Estimates for ideal, clean interfaces

Formula	Functional	Remark	Work of separation [J/m²]
Immm V3B4 (001) with a Fd-3m dititanium carbide (100) overlayer	surrogate r2SCAN+rVV10	-	6.23
Cmcm CaTi2O4(001) on I41md NbAs(101)	surrogate r2SCAN+rVV10	-	1.69
Fd-3m germanium (110) with a P63/mmc zinc (0001) overlayer	surrogate r2SCAN+rVV10	this method failed a lab check: work of separation	1.25
Pnma gadolinium scandate (100) with a F-43m HfPdSn (110) overlayer	surrogate r2SCAN+rVV10	-	1.81
Fm-3m barium magnesium tungstate (100) with a Pm-3m cobalt aluminide (110) overlayer	surrogate r2SCAN+rVV10	this method failed a lab check: work of separation	1.35
Fm-3m lithium telluride (111) with a Fm-3m strontium fluoride (111) overlayer	surrogate r2SCAN+rVV10	-	0.37
P63mc copper(I) iodide (10-10) with an I4/mcm barium ditelluride (112) overlayer	surrogate r2SCAN+rVV10	-	0.63
I4/mmm bismuth oxyselenide (101) with a Pmn21 Cu2HgSiSe4 (010) overlayer	surrogate r2SCAN+rVV10	-	0.4
R-3m Ti8C5(01-12) on Fm-3m HoS(100)	surrogate r2SCAN+rVV10	-	1.7
Fm-3m potassium bromide (100) with a Pa-3 iron disulfide (100) overlayer	surrogate r2SCAN+rVV10	-	0.25
Fm-3m iridium (111) with an I4/mcm ditantalum boride (101) overlayer	surrogate r2SCAN+rVV10	-	5.53
Immm LiC (101) with a Fm-3m barium oxide (100) overlayer	surrogate r2SCAN+rVV10	-	0.83
P4/nmm lanthanum oxychloride (001) with a P4/nmm lanthanum copper oxysulfide (001) overlayer	surrogate r2SCAN+rVV10	-	0.71
Pm-3n Mo3Si(100) on P42/mnm SnO2(100)	surrogate r2SCAN+rVV10	this method failed a lab check: work of separation	2.5
P-4m2 Si3Ge (110) [diamond structure (100)] with a Fd-3m YRh2 (100) overlayer	surrogate r2SCAN+rVV10	this method failed a lab check: work of separation	4.41
P6/mmm BaAg5 (0001) with a P6/mmm CoSn (0001) overlayer	surrogate r2SCAN+rVV10	-	2.06
Im-3m chromium (110) with a Fm-3m iridium (110) overlayer	surrogate r2SCAN+rVV10	-	5.66
I4/mmm Sr2ZnN2(001) on Fm-3m RbBr(100)	surrogate r2SCAN+rVV10	-	0.31
Pm-3m Cu3Au(110) on Pnma HfSi(110)	surrogate r2SCAN+rVV10	-	3.16
P63/mmc ZrNi3(0001) on Fm-3m Rh(111)	surrogate r2SCAN+rVV10	-	5.26
F-43m indium antimonide (111)A with a Fm-3m rubidium sulfide (111) overlayer	surrogate r2SCAN+rVV10	-	0.39
P63/mmc InGaO3 (0001) with an I4/mmm Ba2ZrO4 (110) overlayer	surrogate r2SCAN+rVV10	-	2.07
R-3m KLaO2 (10-14) with a Fm-3m sodium chloride (110) overlayer	surrogate r2SCAN+rVV10	-	0.42
C2/m Pt3Si (11-1) with a Pm-3m LiTl (111) overlayer	surrogate r2SCAN+rVV10	-	2.34